Q: What does ML-r²SCAN+rVV10 give for PbSrBaRaTe4 [Pmma, no. 51]?
A: The bulk modulus is 35.0 GPa.